| Formula | Space group | Method | Predicted VBM–CBM gap [eV] |
|---|---|---|---|
| K2CrCO7P | #11 | ML-r2SCAN+U | 3.46 |
| Pb6Mo13V2Yb2 | #74 | ML-r²SCAN | 0.00 |
| AuSrSb | #216 | ML-r2SCAN+rVV10 | 0.00 |
| NiBe2 | P6/mmm | ML-r²SCAN | 0.00 |
| In4Ta2Na | #59 | ML-r²SCAN | 0.00 |
| ZrFe3B2 | P6/mmm | ML-r²SCAN | 0.00 |
| Cu2SnSiP4 | I-4 | ML-r²SCAN | 0.00 |
| SnY6As2Se3 | #12 | ML-r2SCAN+rVV10 | 0.00 |
| Mo3V2Ta3 | #71 | ML-r²SCAN | 0.00 |
| Bi3Ag | #62 | ML-r2SCAN+rVV10 | 0.00 |
| RhIr2ZnZrHf | #174 | ML-r²SCAN | 0.00 |
| SnInScBa2O3 | #129 | ML-r²SCAN | 0.00 |
| NbRuLiNaO6 | #7 | ML-r²SCAN | 0.86 |
| Co5MgHf2B2 | #127 | ML-r²SCAN | 0.00 |
| Sc3MnSe6 | #63 | ML-r²SCAN | 0.00 |
| HfTi2C3 | P-3m1 | ML-r2SCAN+rVV10 | 0.00 |